Estimated by a model fitted to DFT

RuO2 (100) [P42/mnm]/LiPd (10-10) [P-6m2] interface by surrogate r²SCAN+rVV10 -> work of separation (WoS) 2.7 J m-2
In (101) [I4/mmm]/MoSe2 (0001) [P63/mmc] interface by surrogate r²SCAN+rVV10 (remark: this method failed a lab check: work of separation) -> work of separation (WoS) 0.44 J m-2
Al (111) deposited on BeAl2O4 (100) by surrogate r²SCAN+rVV10 (remark: this method failed a lab check: a work of adhesion's change between two substrates) -> interfacial cleavage energy 1.43 J m-2
CrB (021) [Cmcm]/MnAl (001) [P4/mmm] interface by surrogate r²SCAN+rVV10 -> work of separation (WoS) 6.38 J m-2
I4/mcm Zr2Ni(110) on I4/mmm MoSi2(110) by surrogate r²SCAN+rVV10 -> work of separation (WoS) 3.83 J m-2
R-3m Ti8C5(0001) on Im-3m Fe(111) by surrogate r²SCAN+rVV10 -> work of separation (WoS) 4.24 J m-2
Au (111) [Fm-3m]/LaRh2 (100) [Fd-3m] interface by surrogate r²SCAN+rVV10 -> work of separation (WoS) 2.83 J m-2
Ni (001) deposited on Sr2TiO4 (001) by surrogate r²SCAN+rVV10 (remark: this method failed a lab check: a work of adhesion's change between two substrates) -> interfacial cleavage energy 1.19 J m-2
P42/mnm FeGa3(111) on R-3m SmSI(0001) by surrogate r²SCAN+rVV10 -> work of separation (WoS) 0.43 J m-2
WB2 (0001) [P63/mmc]/NaLuS2 (0001) [R-3m] interface by surrogate r²SCAN+rVV10 (remark: this method failed a lab check: work of separation) -> work of separation (WoS) 0.63 J m-2
Pnma SnS(100) on P-3m1 MgBe2N2(0001) by surrogate r²SCAN+rVV10 -> work of separation (WoS) 0.38 J m-2
Cs (111) [Im-3m]/BaAgSb (0001) [P63/mmc] interface by surrogate r²SCAN+rVV10 (remark: this method failed a lab check: work of separation) -> work of separation (WoS) 0.52 J m-2
Bi (01-12) [R-3m]/Pr2O2S (0001) [P-3m1] interface by surrogate r²SCAN+rVV10 (remark: this method failed a lab check: work of separation) -> work of separation (WoS) 0.47 J m-2
P4/mmm CoPt(001) on I-42d ZnSiAs2(110) by surrogate r²SCAN+rVV10 (remark: this method failed a lab check: work of separation) -> work of separation (WoS) 3.22 J m-2
RuAl (110) [Pm-3m]/ScAl3 (110) [Pm-3m] interface by surrogate r²SCAN+rVV10 -> work of separation (WoS) 4.07 J m-2
P6/mmm MgB2(10-10) on Pm-3m CsCl(110) by surrogate r²SCAN+rVV10 (remark: this method failed a lab check: work of separation) -> work of separation (WoS) 0.59 J m-2
Sb (01-15) [R-3m]/K2Pt (110) [Fm-3m] interface by surrogate r²SCAN+rVV10 (remark: this method failed a lab check: work of separation) -> work of separation (WoS) 0.88 J m-2
Sn (101) [I41/amd]/PdSi (011) [Pnma] interface by surrogate r²SCAN+rVV10 -> work of separation (WoS) 1.55 J m-2
TiRu (100) [Pm-3m]/Nb4N5 (001) [I4/m] interface by surrogate r²SCAN+rVV10 -> work of separation (WoS) 4.99 J m-2
RbLuSe2 (11-20) [R-3m]/BaTiO3 (100) [P4mm] interface by surrogate r²SCAN+rVV10 -> work of separation (WoS) 0.94 J m-2
La2O3 (01-11) [P-3m1]/AgScSe2 (0001) [P-3m1] interface by surrogate r²SCAN+rVV10 -> work of separation (WoS) 0.99 J m-2
K2S (110) [Fm-3m]/InGaSb2 (112) [P-4m2] [zincblende (110)] interface by surrogate r²SCAN+rVV10 -> work of separation (WoS) 0.45 J m-2
Li3N (10-10) [P6/mmm]/CdS (10-10) [P63mc] interface by surrogate r²SCAN+rVV10 -> work of separation (WoS) 1.06 J m-2
R-3m RbNdS2(10-11) on Pnma Sb2S3(101) by surrogate r²SCAN+rVV10 -> work of separation (WoS) 0.47 J m-2
BN (100) [F-43m]/TeO3 (01-12) [R-3c] interface by surrogate r²SCAN+rVV10 -> work of separation (WoS) 4.38 J m-2
ScAl3 (111) [Pm-3m]/LaS (100) [Fm-3m] interface by surrogate r²SCAN+rVV10 -> work of separation (WoS) 1.31 J m-2
NdZn (100) [Pm-3m]/Ta2C (01-11) [P-3m1] interface by surrogate r²SCAN+rVV10 -> work of separation (WoS) 2.88 J m-2
Nb3Pt (110) [Pm-3n]/CaTiO3 (100) [Pnma] interface by surrogate r²SCAN+rVV10 (remark: this method failed a lab check: work of separation) -> work of separation (WoS) 2.7 J m-2
CsS (101) [Immm]/SnSb2Te4 (0001) [R-3m] interface by surrogate r²SCAN+rVV10 -> work of separation (WoS) 0.23 J m-2
VN (100) [Fm-3m]/BaS (100) [Fm-3m] interface by surrogate r²SCAN+rVV10 (remark: this method failed a lab check: work of separation) -> work of separation (WoS) 0.66 J m-2
ZrB2 (0001) [P6/mmm]/Nb3B2 (100) [P4/mbm] interface by surrogate r²SCAN+rVV10 -> work of separation (WoS) 5.35 J m-2
Cs2ZrCl6 (110) [Fm-3m]/SrZrN2 (10-14) [R-3m] interface by surrogate r²SCAN+rVV10 -> work of separation (WoS) 0.25 J m-2